Provenance: each value below was estimated by a machine-learned model emulating the named method, and none was calculated or measured. Some random noise has been added.

Property: association energy (energy released on pairing, with all species neutral); system: CeO2 (Fm-3m) containing Zr at an interstitial site and the N-on-O substitution as nearest neighbours; ML-estimated HSE06 value: about 2.4 eV.
Evaluating the neutral binding energy (referenced to the two isolated neutral defects, positive if pairing is favoured) for a complex of a single Mo atom replacing Si and an extra Ta atom between lattice sites at nearest-neighbour separation in Si (Fd-3m) with ML-estimated HSE06 gives 2.2 eV.
Evaluating the relaxed separation work (lower of the values for leaving the impurity on the film or on the substrate) for a layer of Ce(111) on a substrate of TiSi2(111) (C54 structure) with a sheet density of 6.7e14 Cl atoms per cm² sandwiched between them (remark: not checked against measurements) with ML-estimated r2SCAN gives 1.4 J/m².
The short answer is that the ML-estimated HSE06 pairwise binding energy for a defect pair in polar orthorhombic HfO2 with Ca substituting for Hf next to a single Fe atom replacing Hf (remark: all defects neutral) is 0.67 eV.
Our ML-estimated r2SCAN estimate of the film-substrate work of separation (including relaxation, with the impurity remaining on the surface where it is more stable) for the Nb(110)/BaO-ended BaTiO3(001) (cubic perovskite structure) junction incorporating 0.75 ML of N (remark: not checked against measurements) is 0.9 J/m2.
The pair binding energy obtained with ML-estimated HSE06 for the Pt adatom in the first coordination shell of an extra Ag atom on the monolayer in monolayer MoTe2 (remark: all defects neutral) is 2.2 eV.
For one Te atom in place of a host Si atom at the ScGa3/Si(110) interface (remark: an idealized interface), ML-estimated r2SCAN gives the energy of segregation (dopant at the optimal interface site minus dopant in the semiconductor) as -3.05 eV.
Estimated segregation energy for the FeB4/Si(110) interface with substitutional P on the Si site (remark: an idealized interface) (ML-estimated r2SCAN): about -1.15 eV.
For the first-neighbour pair formed by the Au interstitial and substitutional Mo in germanium, we find the ML-estimated HSE06 neutral binding energy (referenced to the two isolated neutral defects, positive if pairing is favoured) to be about 1.2 eV.
For a defect pair in SiGe, ordered as zinc blende (the real alloy is random) with one Na atom in place of a host Ge atom next to the Au interstitial, the binding energy (cost of moving the two defects far apart, all species neutral) expected from ML-estimated HSE06 is 3.5 eV.
With ML-estimated r2SCAN, the segregation energy (best interface site versus semiconductor bulk, negative values favour pile-up) for the ErBi/Si(111) heterointerface hosting interstitial Ni (remark: an idealized interface) is -1.4 eV.
Density functional theory with ML-estimated r2SCAN puts the work of separation for the Nb(110)/S-ended Ti2SC(0001) (211 MAX structure) interface after the addition of 1/3 ML of B (remark: not checked against measurements) at about 2.0 J/m2.
Based on ML-estimated r2SCAN, the bulk-to-interface segregation energy for substitutional P on the Si site at an interface site in the Sc3In/Si(110) stack (remark: an idealized interface) is estimated at -0.9 eV.
In this work, the best-site segregation energy (interface minus semiconductor interior) for an interface between HfGe2 (C49) and Si(110) containing an extra S atom between lattice sites (remark: an idealized interface) at the ML-estimated r2SCAN level is -4.17 eV.
The defect-pair binding energy obtained with ML-estimated HSE06 for monolayer MoTe2 containing an extra Cl atom on the monolayer and one Hf atom adsorbed on the sheet as nearest neighbours (remark: all defects neutral) is 1.5 eV.
For the minimum segregation energy (interface minus semiconductor interior, at the most favourable site) for the Cr_i defect located at the SiGe(001)/Ni2Si (Co2Si type) boundary (remark: an idealized interface), the ML-estimated r2SCAN value is -1.9 eV.
We report the ML-estimated r2SCAN+rVV10 relaxed work of adhesion for the Ir(111)/ZnAl2O4(001) (spinel structure) boundary decorated with B at a coverage of 0.57 ML (remark: this method failed a lab check: a work of adhesion's change between two substrates) as 1.9 J/m2.
